the AgInS₂(110) [I4̄2d]/Ba₃Nb₂O₈(011̄5) [R3̄m] interface was studied in ML-r²SCAN+rVV10 (remark: this method failed a lab check), where its work of separation equals 1.00 J/m².

Within ML-r²SCAN+rVV10, the Mo₃Si(100) [Pm3̄n]/Ti₂AlN(0001) [P6₃/mmc] interface (remark: this method failed a lab check) is found to have a work of separation of 4.84 J/m².

Within ML-r²SCAN+rVV10, I4/mmm Ba2ZrS4(001) on R-3m Cs2O(0001) (remark: this method failed a lab check) is found to have a work of separation of 0.27 J/m².

Pbam PbZrO3(001) on P63/mmc WSe2(0001), fit 2 was studied in ML-r²SCAN+rVV10 (remark: this method failed a lab check), where its work of separation equals 0.45 J/m².